Surrogate-model predictions

At the ML-r2SCAN+rVV10 level, Cmce Ga (100) deposited on Cmcm LaRh (001) shows an ideal work of separation of 2.4 J/m². At the ML-r2SCAN+rVV10 level, P6₃/mmc Tl (101̄0) deposited on R32 Ni₃S₂ (101̄1) shows an ideal work of separation of 1 J/m². At the ML-r2SCAN+rVV10 level, Cmcm CaTi₂O₄ (001) deposited on Pm3̄n Mo₃Ge (100) shows an ideal work of separation of 2.1 J/m². According to ML-r2SCAN+rVV10, Pm3̄m FeRh (110) deposited on P4/nmm ZrSiSe (001) has an ideal work of separation of 1.5 J/m². According to ML-r2SCAN+rVV10, I4/mmm Rb₂HgO₂ (101) deposited on C2/c GdNbO₄ (110) has an ideal work of separation of 0.9 J/m². According to ML-r2SCAN+rVV10, Fm3̄m Ba₂MgWO₆ (111) deposited on R3̄m RbErO₂ (0001) has an ideal work of separation of 0.8 J/m². According to ML-r2SCAN+rVV10, Ce (001) on top of Pd₂Si (0001) (Fe2P structure) (remark: this method has passed no lab check, and failed one on pairs that react) has an ideal work of separation of 3.3 J/m². According to ML-r2SCAN+rVV10, Fd3̄m LuIr₂ (111) deposited on P3̄m1 HfS₂ (0001) (remark: this method failed a lab check: work of separation) has an ideal work of separation of 1.7 J/m².